Machine-learning estimates, not calculations

Crystal & Theory & Remark & Ideal work of separation [J m⁻²] \\
\hline
cubic RbF(100) with a NaCl-type KI(100) overlayer & ML-predicted r2SCAN+rVV10 & - & 0.19 \\
α-Co2Si(001) with a D019 Ti3Al(10-10) overlayer & ML-predicted r2SCAN+rVV10 & - & 4.41 \\
hexagonal WB2(0001) with a cubic LuMg(100) overlayer & ML-predicted r2SCAN+rVV10 & - & 4.32 \\
trigonal Te(10-10) with a cubic Ti2C(110) overlayer & ML-predicted r2SCAN+rVV10 & this method failed a lab check: work of separation & 3.74 \\
β-Co(110) with a rhombohedral perovskite LaCuO3(01-12) overlayer & ML-predicted r2SCAN+rVV10 & - & 3.85 \\
hexagonal YSi2(10-11) with a cubic LaMg2(111) overlayer & ML-predicted r2SCAN+rVV10 & - & 1.96 \\
hexagonal CdSe(0001)B with a trigonal BaMg2As2(0001) overlayer & ML-predicted r2SCAN+rVV10 & - & 1.03 \\
CuAu-I-type MnPt(110) with a face-centered cubic Pt(110) overlayer & ML-predicted r2SCAN+rVV10 & - & 4.39 \\
rhombohedral CuRhO2(10-14) with a GaSe(0001) (P6_3/mmc) overlayer & ML-predicted r2SCAN+rVV10 & - & 0.3 \\
P-6m2 TaN(11-20) on Fm-3m DyH2(111) & ML-predicted r2SCAN+rVV10 & - & 2.54 \\
interface between Pd(001) and V-terminated V3Si(001) (A15 type) & ML-predicted r2SCAN+rVV10 & this method has passed no lab check, and failed one on pairs that react & 5.01 \\
trigonal Ge2Sb2Te5(0001) with an antifluorite Ir2P(111) overlayer & ML-predicted r2SCAN+rVV10 & this method failed a lab check: work of separation & 1.24 \\
cubic KCl(110) with a face-centered cubic Pb(100) overlayer & ML-predicted r2SCAN+rVV10 & this method failed a lab check: work of separation & 0.26 \\
tetragonal Zr2Si(101) with an orthorhombic Ni3B(010) overlayer & ML-predicted r2SCAN+rVV10 & - & 4.82 \\
tetragonal KInTe2(100) with a trigonal Li2CeP2(0001) overlayer & ML-predicted r2SCAN+rVV10 & - & 0.3 \\
P63/mcm Y5Si3(10-10) on I4/mmm In(110) & ML-predicted r2SCAN+rVV10 & - & 2.13 \\
Pm-3m ZrIr3(100) on Im-3m Cs(100) & ML-predicted r2SCAN+rVV10 & - & 1.61 \\
P63/mmc MnTe(10-10) on P63/mmc SrAgP(10-10) & ML-predicted r2SCAN+rVV10 & - & 0.7 \\
interface between Ti(0001) and YPO4(100) (zircon type) & ML-predicted r2SCAN+rVV10 & this method failed a lab check: a work of adhesion's change between two substrates & 1.59 \\
tetragonal Cu2WS4(001) with a L12 VRh3(110) overlayer & ML-predicted r2SCAN+rVV10 & this method failed a lab check: work of separation & 1.87 \\
P21/c Pd7Se2(100) on Fm-3m Pd(100) & ML-predicted r2SCAN+rVV10 & - & 2.76 \\
Pm-3m AuZn(100) on P-3m1 ZrS2(0001) & ML-predicted r2SCAN+rVV10 & this method failed a lab check: work of separation & 1.11 \\
tetragonal TaO2(101) with an orthorhombic BaAg2(011) overlayer & ML-predicted r2SCAN+rVV10 & - & 0.98 \\
interface between Ni(111) and WB(112) (α-MoB type) & ML-predicted r2SCAN+rVV10 & this method has passed no lab check, and failed one on pairs that react & 4.49 \\